Estimates, from a fitted model

Columns: ML-estimated elastic constant c11 [gigapascals]; ML-estimated bulk modulus [GPa]; ML-estimated thermal conductivity [W/(m K)]
Al0.8Fe6.32W0.528V0.352 | 226, 171, 9.5
KTaN₂ | 150, 72, 6.7
Ni0.4Pd0.6 | 236, 184, 91
PbMg0.23Nb0.77O3 | 150, 98, 1.25
Cs₃Fe₂I₉ | 19.1, 11.0, 0.56
Mn₂.₆₆Co₀.₁₄Al | 166, 110, 7.7
Fe0.02Co0.98H2O2 | 128, 55, 5.9
Ag₂LaSn₂ | 109, 69, 26.5